Estimates, from a fitted model

# ML-estimated highest Γ-point phonon frequency [cm^-1]; ML-estimated atomic volume Ω [Å³]; ML-estimated Debye θ [K]; ML-estimated heat of formation [eV/atom]
NdCo3(BO3)4: 1300, 9.55, 568, -2.34
Al2SnGe2: 310, 21.2, 258, -0.07
C2/m Sn2SeCl2: 230, 27.3, 176, -0.82
As2Te2.94S0.06: 210, 28.2, 180, -0.05
Pnma TbAlRh: 300, 19.08, 254, -0.88
CuO3: 920, 11.78, 329, -0.17
P4/n RbGa(NH2)4: 3300, 10.71, 341, -0.37
AgReTe4: 210, 26.9, 158, -0.09
C2/m C8F2H16N8Ni: 3500, 9.08, 389, -0.22
Li2SiTe3: 430, 28.4, 171, -0.65
RbB5.3298O0.3402: 1200, 11.00, 745, -0.37
Ca2MnS6W: 430, 22.0, 273, -1.39
Pccn Ru2O3: 670, 10.27, 533, -1.01
Pnma Mg1.29Fe0.71SiO4: 1000, 10.57, 641, -2.86
Ca2Bi3: 170, 31.7, 161, -0.73
AgPtWO6: 860, 12.30, 285, -1.15